Surrogate-model predictions

{"compound": "3C-SiC", "system": "complex of Al at a Si site and substitutional Be on the Si sublattice", "method": "ML-HSE06", "Fermi-level-dependent binding energy at the conduction band's bottom [eV]": -1.03}
{"compound": "diamond cubic silicon", "system": "substitutional Pt impurity adjacent to the vanadium interstitial", "method": "ML-predicted DFT-HSE06", "binding energy (positive if they attract) (Pt_Si(0) + vanadium_i(+2) → Pt_Si–vanadium_i(+2)) [eV]": 0.85}
{"compound": "theta-Al2O3", "system": "C_O-F_O pair", "method": "estimated HSE06", "pair binding energy at total charge -1 [eV]": 2.02}